Estimates, from a fitted model

Columns: ML-estimated enthalpy of formation [eV atom⁻¹]; ML-estimated Debye temperature [K]
SrH2O2 | -2.0 337
Ag7 Ni3 | 0.12 261
gallium monochloride | -0.9 192
Al1.07Cu0.93Rh | -0.61 377
Dy1 Gd1 O6 Pb1 Se1 | -2.4 279
Cd4 Cl1 Cs1 Ge2 O12 | -1.5 296
NbO(VO4) | -2.6 438
LaSe5 | -1.0 184
Sm6Tm4O15 | -3.8 391
Ca2 Mg17 | -0.06 389
S4 Y3 | -2.4 330
Ba1 Li2 | -0.05 157
Nb11Ge8 (Pnma) | -0.52 420
Co2 Ge1 Pb1 | -0.02 307
InC2 | 0.47 314
Eu6 Pd1 S11 | -1.9 257